Calculated results with some random noise added

Calculations on the +1 state of Br atom at an interstitial site in TiO2 in P42/mnm (rutile) with approximate HSE06 yield an activation energy for migration (in all three dimensions) of 1.29 eV.
With approximate r2SCAN, we obtain for the Ge interstitial in the +4 charge state in Sc2O3 in Ia-3 (bixbyite) an activation energy for migration (in all three dimensions) of 1.88 eV.
Calculations on Pt_Ru bound to a nearest-neighbour Ru vacancy in Ru (hcp) with approximate r2SCAN yield a hopping barrier for long-range diffusion (within the (0 0 1) plane) of 2.36 eV.
Calculations on Fe atom at an interstitial site [+3] in InGaZnO4 in P2/m (ordered crystalline, unpaired electrons: 5) with approximate r2SCAN yield a rate-limiting migration barrier (along [0 1 0]) of 1.64 eV.
Calculations on Zn_B–V_B pair with charge -4 in BN (zinc-blende) with approximate r2SCAN (remark: The guest and the vacancy have formal charges of one sign, so they may repel, and be kept together only by the definition) yield a rate-limiting migration barrier (in all three dimensions) of 3.63 eV.
With approximate HSE06, we obtain for the +1 state of K atom at an interstitial site in zinc-blende GaP a migration enthalpy (in all three dimensions) of 0.55 eV.
Calculations on Ga_Ni–V_Ni pair in orthorhombic NiSi with approximate r2SCAN yield a diffusion barrier (along [0 1 0]) of 2.03 eV.
Calculations on Co-site Si with an adjacent Co vacancy in hcp Co with approximate r2SCAN yield a migration barrier (within the (0 0 1) plane) of 0.99 eV.
Calculations on the 0 state of Sb_i in WS2 (bulk 2H, unpaired electrons: 1) with approximate HSE06 (remark: r2SCAN's barrier changed by -0.34 eV from the smaller supercell to the larger, so it may not be converged in the cell's size) yield a migration energy (within the (0 0 1) plane) of 0.89 eV.
With approximate r2SCAN, we obtain for the -3 state of Sc_Al bound to a nearest-neighbour Al vacancy in Al2O3 (θ-phase) a migration barrier (along [0 1 0]) of 2.58 eV.
With approximate r2SCAN, we obtain for Si migration by the vacancy mechanism in Ga2O3 in C2/m (β-phase, on Ga's site, paired with a vacancy of Ga, charge -2) (remark: r2SCAN's barrier changed by +0.40 eV from the smaller supercell to the larger, so it may not be converged in the cell's size) a kinetic barrier to long-range diffusion (within the (1 0 0) plane) of 3.31 eV.
With approximate HSE06, we obtain for Ga(i) carrying total charge +3 in rutile GeO2 a hopping barrier for long-range diffusion (along [0 0 1]) of 0.55 eV.
Calculations on Ge_Sn + V_Sn complex carrying total charge -4 in SnO2 in P42/mnm (rutile) with approximate HSE06 (remark: r2SCAN's barrier changed by -0.31 eV from the smaller supercell to the larger, so it may not be converged in the cell's size) yield a migration barrier (in all three dimensions) of 2.38 eV.
With approximate r2SCAN, we obtain for the interstitial Pt atom with charge +2 in HfSiO4 in I41/amd (zircon-type) an energy barrier for diffusion (excluding formation) (along [0 0 1]) of 1.26 eV.
With approximate HSE06, we obtain for Br migration by the interstitial mechanism in ZnO in P63mc (wurtzite, charge +1) (remark: In r2SCAN a form with the displaced host atom further from the guest, or the host further rearranged, lies up to 0.2 eV below the lowest compact form) a hopping barrier for long-range diffusion (within the (0 0 1) plane) of 0.7 eV.
Calculations on migration of interstitial tantalum in WSe2 in P63/mmc (bulk 2H, charge 0, unpaired electrons: 5) with approximate r2SCAN (remark: If the spin changes on the way, to 1 unpaired electrons, the barrier in r2SCAN could be as low as 1.43 eV; If the spin changes on the way, to 3 unpaired electrons, the barrier in r2SCAN in the smaller cell could be as low as 1.36 eV) yield a migration barrier (within the (0 0 1) plane) of 1.68 eV.
Calculations on Ca_int with charge +2 in rhombohedral LaAlO3 with approximate HSE06 yield a long-range migration barrier (along [1 2 -1]) of 1.44 eV.
Calculations on interstitial Ti with charge +2 in rhombohedral YOF (unpaired electrons: 2) with approximate r2SCAN (remark: 1 of the search's elastic bands or relaxations gave no result, which could hide a lower path; r2SCAN's barrier changed by +0.44 eV from the smaller supercell to the larger, so it may not be converged in the cell's size; In r2SCAN the search met a form with two or more host atoms on other elements' sites, 3.8 eV under the path's top) yield a kinetic barrier to long-range diffusion (within the (0 0 1) plane) of 4.37 eV.
Calculations on Co in interstitial configuration in the 0 charge state in zinc-blende BAs (unpaired electrons: 1) with approximate r2SCAN yield a migration barrier (in all three dimensions) of 1.31 eV.
With approximate HSE06, we obtain for diffusing H interstitials with charge +1 in In2O3 (bixbyite) an energy barrier for diffusion (excluding formation) (in all three dimensions) of 0.92 eV.
Calculations on In migration by the vacancy mechanism in HfO2 in Pca21 (polar orthorhombic, on Hf's site, paired with a vacancy of Hf, charge -5) with approximate r2SCAN (remark: The guest and the vacancy have formal charges of one sign, so they may repel, and be kept together only by the definition; The r2SCAN search in 96 sites also met a path whose top is at only about 2.2 eV) yield a migration barrier (within the (0 1 0) plane) of 2.54 eV.
With approximate r2SCAN, we obtain for Hf on interstitial sites in the +4 charge state in SrTiO3 in I4/mcm (tetragonal) a kinetic barrier to long-range diffusion (in all three dimensions) of 3.04 eV.
With approximate r2SCAN, we obtain for interstitial Mn with charge 0 in C in Fd-3m (diamond-cubic, unpaired electrons: 1) (remark: If the spin changes on the way, to 3 unpaired electrons, the barrier in r2SCAN could be as low as 1.38 eV; If the spin changes on the way, to 3 unpaired electrons, the barrier in HSE06 could be as low as 0.82 eV) a migration enthalpy (in all three dimensions) of 2.01 eV.
Calculations on In migration by the vacancy mechanism in ZrN in Fm-3m (rock-salt, on Zr's site, paired with a vacancy of Zr) with approximate r2SCAN yield a rate-limiting migration barrier (in all three dimensions) of 4.37 eV.